Compound  Symmetry  Functional  E_form [eV/atom]
SrCaHf₃Ge₄  P1̄  ML-r²SCAN  -0.7